Values estimated by a neural network for possibly hypothetical materials:

With ML-r²SCAN, we obtain for Ag15GaZr7Sr (112) (I422) a surface energy of 1.3 J/m².